Predictions of a model fitted to DFT for real and hypothetical materials (not first-principles results):

Compound & Symmetry & Case & Theory & Remark & Result \\
\hline
La5AuZn2 & I4/mcm & - & ML-r2SCAN & - & permittivity at 633 nm (ε1) -13.1 \\
ZnPbSiO₅ & C2/c, no. 15 & - & ML-r2SCAN+rVV10 & - & density 6.41 g/cm³ \\
Ac₂Sb₂AsS₃ & I4̄, no. 82 & - & ML-r2SCAN & - & reflectance (650 nm) 37.1 % \\
Pd₈Cu₂Ge & C2/m, no. 12 & - & ML-r2SCAN & - & plasmonic quality −ε1/ε2 at 633 nm 0.51 \\
CoNi₂PdN & P4/mmm, no. 123 & - & ML-r2SCAN & - & lowest plasma frequency 3.34 eV \\
La6AlTe3Bi2 & C2/m & - & ML-r2SCAN+rVV10 & - & longitudinal sound speed 3.69 km/s \\
SrLaSnGe & Amm2, no. 38 & - & ML-r2SCAN & - & lowest plasmon 12.2 eV \\
Sc₂TaS₆ & P3̄1m, no. 162 & - & ML-r2SCAN & - & magnetic moment 0.016 μB per atom \\
RaMgRu₂O₈ & P3̄, no. 147 & - & ML-r2SCAN shifted to the HSE06 gap & - & onset of direct absorption at 10 per μm 2.85 eV \\
Sc₅NbSi₅Ag₂ & Immm, no. 71 & - & ML-r2SCAN & - & colour CIELAB (L*) 75.5 \\
Ba₂Na₅Li₄Ag₂As₄P & P6̄m2, no. 187 & - & ML-HSE06 & - & birefringence 0.414 \\
MgMnP₂O₇ & C2, no. 5 & - & ML-HSE06 & - & largest atomic moment 4.3 μB \\
Sn₂Te & P3̄m1, no. 164 & - & ML-r2SCAN+rVV10 & - & formation energy with spin-orbit coupling -0.10 eV/atom \\
Cs2Mo2O7 & C2/c & - & ML-r2SCAN+SOC & - & r2SCAN gap with the coupling 4.39 eV \\
Hf₄CoPd & I422, no. 97 & - & ML-r2SCAN & - & spin polarisation of current 5 % \\
cubic Si(111) covered by trigonal Nd₂O₂S(0001) & - & - & ML-r2SCAN+rVV10 with HSE06 band edges & 4f levels left out & conduction offset (film less substrate) 0.46 eV \\
Hf₂GeSi & P2₁/m, no. 11 & - & ML-r2SCAN & - & states at the Fermi level 0.183 per eV per atom \\
C9H19O4PSi & P21 & - & ML-r2SCAN+rVV10 shifted to the HSE06 gap & - & refractive index at 589 nm 1.61 \\
RbLa3Si3As6Se3 & P21/c & neutral La vacancy, La-rich & ML-r2SCAN+rVV10 & - & unrelaxed formation energy 7.6 eV \\
LaFeSe₃ & R3̄, no. 148 & - & ML-r2SCAN+rVV10 & - & bulk over shear modulus 3.63 \\
CoFeSi₂O₆ & C2/c, no. 15 & - & ML-r2SCAN+U & - & isochoric specific heat at 298 K 0.630 J/(g K) \\
Cu₂ZrSn & P4/mmm, no. 123 & - & ML-r2SCAN & - & resistivity times mean free path along worst axis 19.3 ×10⁻¹⁶ Ω m² \\
Cu5YS4 & Immm & - & ML-r2SCAN & - & hole mass (along c) 1.95 m_e \\
ScGaO₃ (101̄0) & P6₃/mmc, no. 194 & from the bulk band edges & ML-r2SCAN & - & electron affinity 2.74 eV \\
CaRuPF & P6̄, no. 174 & - & ML-r2SCAN & - & lowest plasmon 12.7 eV \\
Sr₂LaPt₄Au₃ & P4̄m2, no. 115 & - & ML-r2SCAN & - & absorption of a small sphere in water (400 to 700 nm) 16.5 μm²/μm³ \\
ErPS & Pnma, no. 62 & - & ML-r2SCAN & - & Debye temperature 372 K \\
CaMn₂SnO₆ & R3, no. 146 & - & ML-r2SCAN+U and HSE06 & - & largest thickness coupling k2 2.25 % \\
Fr₂TlInBr₆ & Fm3̄m, no. 225 & - & ML-r2SCAN+rVV10 shifted to the HSE06 gap & - & refractive index at 589 nm 2.07 \\
TaHf & Cmmm & - & ML-r2SCAN & - & elastic constant (C33) 212 GPa \\
RaPo(BO3)2 & R-3 & - & ML-r2SCAN+SOC & - & conduction spin splitting 0.0 meV \\
K3NaCr2O8 & P-3m1 & - & ML-r2SCAN & - & electron density of states mass 10.8 m_e \\